Surrogate-model predictions

Formula  Space group  Case  Method  Migration barrier [eV]
silicon carbide  P6_3mc, No. 186  diffusion of C-site Cr via C vacancies, 4H, neutral  ML-estimated r2SCAN  5.29
carbon  Fd-3m, No. 227  diffusion of C-site As via C vacancies, diamond-cubic, -1 charge state  ML-estimated HSE06  8.43
zirconium oxide  P2_1/c, No. 14  Fe diffusing interstitially, monoclinic, +1 charge state  estimated r2SCAN  2.72